Surrogate-model predictions

Q: What does surrogate HSE06 give for K on Si's site next to P on Si's site in low quartz (SiO2)?
A: The charge-conserving binding energy for K_Si(-3) + P_Si(+1) → K_Si–P_Si(-2) is 3.22 eV.

Q: What does estimated HSE06 give for the Mg_Al-Cu_i complex in rhombohedral LaAlO3?
A: The complex binding energy for total charge +2 is 0.77 eV.

Q: What does estimated HSE06 give for a single Si atom replacing B directly beside an interstitial K atom in cubic BN?
A: The binding energy when E_F lies at mid-gap is -0.69 eV.

Q: What does ML-estimated HSE06 give for a N interstitial beside Zr on the Ga site in CuAu-I ordered InGaAs2 (an ordered alloy)?
A: The energy lowering upon pairing, Zr_Ga(+1) + N_i(-1) → Zr_Ga–N_i(0) is 0.88 eV.

Q: What does estimated HSE06 give for S at an O site beside a Na_Ti substitution in tetragonal SrTiO3?
A: The complex binding energy for total charge +3 is 1.85 eV.

Q: What does ML-estimated HSE06 give for a nearest-neighbor pair of Zr at a Sn site and Zn in place of one Sn atom in litharge-type SnO?
A: The binding energy (positive if they attract) (Zn_Sn(0) + Zr_Sn(0) → Zn_Sn–Zr_Sn(0)) is 0.11 eV.

Task: estimate the surrogate HSE06 result for a complex of arsenic replacing a hafnium atom and an oxygen atom occupying a hafnium site in monoclinic HfO2.
Answer: binding energy (positive if they attract) (As_Hf(+1) + O_Hf(-1) → As_Hf–O_Hf(0)) 0.98 eV

Q: What does surrogate HSE06 give for a complex of a hafnium atom occupying a gallium site and an extra, interstitial nitrogen atom in wurtzite GaN?
A: The charge-conserving binding energy for Hf_Ga(+1) + N_i(0) → Hf_Ga–N_i(+1) is 0.57 eV.

Task: estimate the ML-HSE06 result for interstitial K next to interstitial Li in zinc-blende GaSb.
Answer: energy gain upon K_i(+1) + Li_i(+1) → K_i–Li_i(+2) -0.16 eV

Q: What does ML-HSE06 give for the Ga_Al-Li_i complex in theta-Al2O3 (C2/m)?
A: The complex binding energy, Ga_Al(0) + Li_i(-1) → Ga_Al–Li_i(-1) is 0.88 eV.

Q: What does estimated HSE06 give for Zn on Si's site next to interstitial Cl in silicon?
A: The fixed-charge binding energy for Zn_Si(0) + Cl_i(+1) → Zn_Si–Cl_i(+1) is 1.24 eV.

Task: estimate the ML-estimated HSE06 result for substitutional F on the O sublattice next to N on the O site in wurtzite ZnO.
Answer: binding energy of the +1 complex 0.09 eV

Task: estimate the ML-HSE06 result for a complex of an empty Ti lattice site and an empty Ti lattice site at nearest-neighbour separation in anatase TiO2.
Answer: E_B (neutral) 0.9 eV

Task: estimate the ML-estimated HSE06 result for Zr on the Ge sublattice with one Ti atom in place of a host Ge atom as its nearest neighbour in rutile GeO2.
Answer: binding energy (positive if they attract) (between neutral defects) 0.09 eV

Q: What does ML-HSE06 give for the Ag_Si-W_Si complex in orthorhombic Si2N2O?
A: The binding energy associated with Ag_Si(-2) + W_Si(+1) → Ag_Si–W_Si(-1) is 2.58 eV.

Q: What does ML-HSE06 give for a nearest-neighbor pair of zinc substituting for zirconium and substitutional scandium on the hafnium sublattice in HfZrO4 (Pc) (an ordered alloy)?
A: The binding energy (attraction positive) for Sc_Hf(-1) + Zn_Zr(-2) → Sc_Hf–Zn_Zr(-3) is -0.2 eV.

Q: What does ML-HSE06 give for a complex of Zr replacing an Y atom and a Na atom at an interstitial site in C-type Y2O3?
A: The binding energy associated with Zr_Y(+1) + Na_i(+1) → Zr_Y–Na_i(+2) is -0.09 eV.

Q: What does ML-HSE06 give for a complex of Co substituting for C and a F atom at an interstitial site in 4H-SiC?
A: The binding energy for all-neutral constituents is 2.84 eV.

Q: What does estimated HSE06 give for Ag on Zn's site next to Mo on Zn's site in zinc-blende ZnS (F-43m)?
A: The binding energy (Fermi level at the valence band's top) is 0.24 eV.

Q: What does ML-predicted HSE06 give for Nb at a site normally held by Si in the first coordination shell of interstitial C in β-Si3N4?
A: The binding energy of the -1 complex is 2.51 eV.

Task: estimate the surrogate HSE06 result for an extra Be atom between lattice sites and S at a site normally held by Ge side by side in diamond-cubic Ge.
Answer: pair binding energy at total charge 0 1.43 eV

Task: estimate the ML-predicted HSE06 result for Be substituting for In adjacent to the O_i defect in cubic In2O3.
Answer: binding energy with the Fermi level at mid-gap 1.34 eV

Q: What does ML-estimated HSE06 give for the nearest-neighbour pair of the P_Ga substitutional defect and the Fe-on-Ga substitution in β-Ga2O3?
A: The pair binding energy at total charge -1 is 0.2 eV.

Task: estimate the ML-predicted HSE06 result for a complex of a C_Se substitution and a Cl atom occupying a Se site in 2H-WSe2 (P63/mmc).
Answer: stabilization energy of the pair in C_Se(0) + Cl_Se(+1) → C_Se–Cl_Se(+1) 0.15 eV